{"compound": "trigonal SrMgFeF6", "space_group": "P-31c, trigonal", "method": "ML-r2SCAN+U and HSE06", "static dielectric constant": 7}
{"compound": "Cu3VSe2S2", "space_group": "Pmn21", "method": "ML-HSE06", "predicted electronic band gap [eV]": 1.5}
{"compound": "monoclinic Ga2AlVO6", "space_group": "C2/c, monoclinic", "method": "ML-HSE06", "predicted electronic band gap [eV]": 3.3}
{"compound": "cubic Ta", "space_group": "Fd-3m, cubic", "system": "Ta vacancy (Va_{Ta}) diffusion, path: the easiest", "method": "ML-r2SCAN on a learned potential's paths", "E_mig [eV]": 0.8}
{"compound": "orthorhombic Ca2MnTiO5", "space_group": "Ima2, orthorhombic", "method": "ML-r2SCAN+U and HSE06", "static dielectric constant": 29}
{"compound": "Ta-terminated Ta2AlC(0001)–Re(0001) interface", "method": "ML-r2SCAN+rVV10", "remark": "this method failed a lab check", "work of separation [J m⁻²]": 5.8}
{"compound": "orthorhombic Si4Ta5O (1 3 0) surface", "space_group": "Immm, orthorhombic", "method": "ML-r2SCAN", "surface energy σ [J m⁻²]": 1.8}
{"compound": "rhombohedral Th2Pt3Ge (21-31) surface", "space_group": "R-3m, rhombohedral", "method": "ML-r2SCAN", "surface energy σ [J m⁻²]": 1.2}